# Surrogate-model predictions for real and hypothetical materials (not calculations)

We ran ML-r2SCAN+rVV10 on Lu3SbO7 in Cmcm and found that its bulk modulus B<sub>0</sub> is 182 GPa.

We ran ML-r2SCAN meta-GGA on Rh<sub>4</sub>Ti<sub>2</sub>CaP<sub>4</sub> in Pm, no. 6 and found that its bulk modulus B<sub>0</sub> is 170 GPa.

We ran ML-r2SCAN+U+rVV10 on Rb<sub>6</sub>Na<sub>2</sub>MnW<sub>6</sub>O<sub>24</sub>·12H<sub>2</sub>O in R-3m, no. 166 and found that its bulk modulus B<sub>0</sub> is 31 GPa.

When MoTe2Al8 in C2/m is calculated with ML-r2SCAN meta-GGA, the bulk modulus B<sub>0</sub> is 64 GPa.